trigonal CaGaIrO6 (calcium gallium iridium oxide) (P-31c, #163) / ML-DFT-PBEsol / formation energy: -1.50 eV/atom